Machine-learning estimates, not calculations

crystal; functional; remark; ideal work of separation (W_sep) [J/m2]
Fd-3m TiW(100) [bcc (100)] on P63mc CuI(11-20); surrogate r2SCAN+rVV10; this method failed a lab check: work of separation; 1.83
I-42d CdSiAs2(101) on Fd-3m Ge(110); surrogate r2SCAN+rVV10; -; 1.31
film of monoclinic TaSb2(20-1) on tetragonal Nb5Ge3(211); surrogate r2SCAN+rVV10; -; 2.2
film of tetragonal CuInSe2(110) on rhombohedral KPrS2(10-14); surrogate r2SCAN+rVV10; -; 0.51